Estimates for ideal, clean interfaces

ML-predicted r2SCAN+rVV10 predicts that Ce(001) on Si3N4(0001) (β-silicon nitride structure) (remark: this method failed its lab check) has a work of separation of 2.84 J/m².